These calculated values have been blurred a little, so none is exact.

In this work, the electron barrier from the first layer into the second for the InAs/AlAs<sub>1−x</sub>Sb<sub>x</sub> (x = 0.5) heterojunction grown on GaSb(001) at the approximate HSE06+SOC level is about 1.2 eV.
For the In<sub>x</sub>Al<sub>1−x</sub>Sb (x = 0.625)/In<sub>0.9375</sub>Al<sub>0.0625</sub>As<sub>0.1875</sub>Sb<sub>0.8125</sub> heterojunction grown on InSb(001) (remark: a layer has next to no gap), the electron barrier from the first layer into the second expected from approximate HSE06+SOC is about -0.9 eV.
Our approximate HSE06+SOC estimate of the electron barrier from the first layer into the second for the Al<sub>x</sub>Ga<sub>1−x</sub>Sb (x = 0.3125)/InAs<sub>1−x</sub>P<sub>x</sub> (x = 0.0625) heterojunction grown on GaSb(001) is about -1.36 eV.
Turning to In0.5Al0.3125Ga0.1875As/In0.75Al0.25P on InP(001), the approximate HSE06+SOC electron barrier from the first layer into the second amounts to about 0.4 eV.
The short answer is that the approximate HSE06+SOC electron barrier from the first layer into the second for the AlAs<sub>1−x</sub>Sb<sub>x</sub> (x = 0.125)/Al<sub>x</sub>Ga<sub>1−x</sub>As (x = 0.5) heterojunction grown on In<sub>0.4375</sub>Al<sub>0.5625</sub>P(001) is 0.4 eV.
Note that the approximate HSE06+SOC electron barrier from the first layer into the second for Al0.625Ga0.375Sb/InAs0.9375Sb0.0625 on InAs(110) is -1.55 eV.
Based on approximate HSE06+SOC, the electron barrier from the first layer into the second for the GaAs/GaP<sub>1−x</sub>Sb<sub>x</sub> (x = 0.4375) heterojunction grown on GaAs(110) is estimated at 0.18 eV.
Modelling the β-Al<sub>0.25</sub>In<sub>0.25</sub>Ga<sub>1.5</sub>O<sub>3</sub>/β-Ga<sub>2</sub>O<sub>3</sub> heterojunction grown on β-Ga<sub>2</sub>O<sub>3</sub>(010) with approximate dielectric-dependent hybrid+SOC, one finds that the electron barrier from the first layer into the second is -0.05 eV.
Entry for GaAs0.9375P0.0625/Ge on Ge(110) (remark: this method failed a lab check: barrier for electrons): approximate HSE06+SOC electron barrier from the first layer into the second = 0.1 eV.
Question: For the AlAs<sub>1−x</sub>P<sub>x</sub> (x = 0.8125)/In<sub>x</sub>Al<sub>1−x</sub>As (x = 0.4375) heterojunction grown on Al<sub>0.0625</sub>Ga<sub>0.9375</sub>As(001), what is the electron barrier from the first layer into the second in approximate HSE06+SOC? Answer: 0.49 eV.
Within approximate dielectric-dependent hybrid+SOC, the electron barrier from the first layer into the second for the β-(Al<sub>x</sub>Ga<sub>1−x</sub>)<sub>2</sub>O<sub>3</sub> (x = 0.25)/β-AlIn<sub>x</sub>Ga<sub>1−x</sub>O<sub>3</sub> (x = 0.25) heterojunction grown on β-AlIn<sub>0.25</sub>Ga<sub>0.75</sub>O<sub>3</sub>(−201) comes to 0.35 eV.
The entry for the AlAs/In<sub>x</sub>Ga<sub>1−x</sub>As (x = 0.1875) heterojunction grown on GaAs(001) records the approximate HSE06+SOC electron barrier from the first layer into the second as -0.3 eV.
For In0.25Ga0.75As0.6875Sb0.3125/In0.125Al0.875As0.6875Sb0.3125 on InP(001), approximate HSE06+SOC gives the electron barrier from the first layer into the second as about 0.7 eV.
The short answer is that the approximate HSE06+SOC electron barrier from the first layer into the second for the In<sub>x</sub>Al<sub>1−x</sub>P (x = 0.25)/AlAs<sub>1−x</sub>P<sub>x</sub> (x = 0.8125) heterojunction grown on GaAs(110) is -0.03 eV.
